Machine-learning estimates, not calculations

monoclinic HfO2 [P21/c], Be_Hf-Na_i complex by ML-predicted HSE06 → pair binding energy at total charge +2 0.95 eV